{"formula": "Cd2Sb2O7", "sg": "Imma", "xc": "ML-DFT-HSE06", "predicted E_gap [eV]": 2.46}
{"formula": "CsRbAcTe₂O₁₁", "sg": "Pcca", "xc": "ML-DFT-HSE06", "predicted E_gap [eV]": 0.82}
{"formula": "Na2In2Te3S", "sg": "C2", "xc": "ML-DD-RSH-CAM with spin-orbit coupling", "predicted E_gap [eV]": 2.65}
{"formula": "AgAuSe", "sg": "C2/m", "xc": "ML-evGW0", "predicted E_gap [eV]": 0.93}